formula & space group & system & functional & result \\
\hline
orthorhombic VMn₂Co₅ & No. 38 & (131) face & ML-BEEF-vdW, on RPBE's structures & energy of adsorption E_ad of hydrogen at the BEEF-vdW level -0.65 eV \\
monoclinic Li₂Al₂Te₃Se & No. 5 & (201̄) face & ML-RPBE & *CH₃ adsorption energy ΔE from RPBE 1.05 eV \\
SrBi5O9 & P1 & (10-1) surface & an ML model of the study of adsorption in HSE06 (starting from r2SCAN's structures) & CO adsorption energy (HSE06) -0.39 eV \\
cubic TiCo₇ & No. 225 & (111) face & ML-r2SCAN & ΔE_ads(OH) at the r²SCAN level -1.35 eV \\